Calculated results with some random noise added

At the approximate HSE06 level, a complex of Zr at a Si site and the Si vacancy in α-quartz SiO2 (remark: a lower state of Zr_Si–v_Si(+1) may be missing; Zr_Si–v_Si can rearrange into a lower defect) shows a +1/0 thermodynamic level (from VBM) of 1.07 eV. At the approximate HSE06 level, C on the O site in HfZrO4 in Pc (an ordered alloy) shows a ε(+2/-2) above the valence band maximum of 2.69 eV. According to approximate HSE06, a Si_Al substitution beside substitutional N on the O sublattice in corundum (Al2O3) has a thermodynamic +1/0 level above the valence band of 2.23 eV.